Surrogate-model predictions

When a pair made of an interstitial Fe atom and a substitutional As impurity at the Hf site (Fe<sub>i</sub>–As<sub>Hf</sub>) in monoclinic hafnia [No. 14] is calculated with ML-predicted DFT-HSE06 (remark: shallow levels aren't counted), the charge-state transition level (3−/2−) referenced to the VBM is 4.81 eV.